# ML estimates for known or invented materials

Within ML-r2SCAN+rVV10, the interface between Ta(110) and ZrSi2(111) (remark: this method failed a lab check) is found to have a work of separation of 3.9 J m-2.
the interface between Cu(111) and SrMoO4(112) was studied in ML-r2SCAN+rVV10 (remark: this method failed a lab check), where its work of separation equals 0.7 J m-2.
Within ML-r2SCAN+rVV10, the interface between Ir(111) and AlF3(01−12) (remark: this method failed a lab check) is found to have a work of separation of 0.4 J m-2.
Pb(111) on CaTiO3(001) (orthorhombic perovskite structure) was studied in ML-r2SCAN+rVV10 (remark: this method failed a lab check), where its work of separation equals 0.5 J m-2.
the interface between RuAl(110) and Al-terminated Ta2AlC(0001) was studied in ML-r2SCAN+rVV10 (remark: this method failed a lab check), where its work of separation equals 4.2 J m-2.
the interface between Al(001) and CaWO4(112) was studied in ML-r2SCAN+rVV10 (remark: this method failed a lab check), where its work of separation equals 0.6 J m-2.
the interface between Bi(0001) and Ta-terminated Ta2N(0001) was studied in ML-r2SCAN+rVV10 (remark: this method failed a lab check), where its work of separation equals 2.0 J m-2.
the interface between Tl(0001) and VB(101) was studied in ML-r2SCAN+rVV10 (remark: this method failed a lab check), where its work of separation equals 1.7 J m-2.
the interface between Sr(111) and BeAl2O4(101) was studied in ML-r2SCAN+rVV10 (remark: this method failed a lab check), where its work of separation equals 1.4 J m-2.
W(110) on TaB(111) (CrB structure) was studied in ML-r2SCAN+rVV10 (remark: this method failed a lab check), where its work of separation equals 5.5 J m-2.
the interface between Cu(111) and Pd2Si(10−11) was studied in ML-r2SCAN+rVV10 (remark: this method failed a lab check), where its work of separation equals 2.8 J m-2.
Within ML-r2SCAN+rVV10, the interface between Rh(001) and B-terminated MgB2(10−14) (remark: this method failed a lab check) is found to have a work of separation of 4.0 J m-2.